This document contains no calculations or measurements, only machine-learned estimates of what each named method would give. Some random noise has been added.

When the Si-Cu pair (Si_Zn–Cu_Zn) in zinc-blende ZnS is treated with ML-predicted HSE, the binding energy (positive if they attract) (between neutral defects) is 4.1 eV.
The ML-predicted HSE data give the binding energy (positive if they attract) (between neutral defects) for strontium replacing silicon neighboring silver in an interstitial position in N2OSi2 (Cmc21) as 5.6 eV.
In the ML-predicted HSE description of H at an interstitial site next to a substitutional vanadium impurity at the Zr site in monoclinic ZrO2 (P21/c), the binding energy (neutral defects, energy released on pairing) is 1.14 eV.
For the Cl-Sb pair (Cl_O–Sb_Be) in bromellite (BeO), the association energy (neutral pair from neutral constituents, energy released on pairing) expected from ML-predicted HSE is about -0.90 eV.
The binding energy of the complex for neutral pair from neutral constituents (isolated defects minus complex) for a Be–C defect pair (BeCa–CF) in fluorite calcium fluoride, according to ML-predicted HSE, is about 1.5 eV.
Our ML-predicted HSE estimate of the binding energy (energy released when two neutral defects form a neutral pair) for MoS$_{2}$ monolayer containing the nitrogen-on-S substitution and an extra iron atom on the monolayer as nearest neighbours is 2.5 eV.
